Estimates, from a fitted model

Columns: ML-estimated energy gap [electron volts]; ML-estimated Debye temperature [K]
TeCl3: 2.83 144
N2TeSeSCo2: 1.06 318
rhombohedral Al0.2CrFe0.8Bi2O6 (R3c, #161): 2.18 336
LaI2.97Ag0.03: 3.30 141
InP0.87Sb0.13: 1.04 280
Ca6Zr0.96Si0.04O8: 5.74 586
Li0.4AsSe4Au2.6: 0.97 144
orthorhombic Br0.25Cl0.75FeS (Pnnm, #58): 1.65 243
FePO3: 3.26 490
Mg2SnSe4: 1.77 243
BiPdOF2 (Cmcm): 1.30 242
FeSbSe3: 0.61 191
Sr3Li0.15Na0.85RuO6: 1.35 401
monoclinic gadolinium chromium sulfide GdCr2S2 (P2_1/m, #11): 0.44 316
Cs0.4Rb0.6SbS2O8: 4.56 251
In0.8B0.2P: 1.50 329
Sr2ZnSe3: 2.80 240
strontium cadmium tin selenide SrCdSnSe4: 2.08 188
strontium calcium magnesium silicide Sr0.5Ca0.5MgSi: 0.72 414
Ti0.95Hf0.05IrSb: 1.89 299
Al0.95Ga0.05As0.23Sb0.77: 1.50 307
potassium sodium zirconium sulfide KNaZrS3: 2.60 267
rubidium rhodium chloride Rb2RhCl5: 1.99 168
CsCuIS3: 1.83 157